Estimates, from a fitted model

# ML-estimated Debye temperature θ_D [K]; ML-estimated average volume per atom [Å³]
BaCaAuN (#63) = 211 23.5
ErB2Mo3 = 450 13.73
Mo6Cu6N = 409 13.05
HoGe2Au2 = 207 19.11
PAs1.58S0.117Se0.273 = 223 23.4
Fe0.22Cu0.78 = 334 11.99
Cr1.93Fe0.07GeC = 484 11.32
SrZn0.12Cd1.88 (#74) = 189 28.6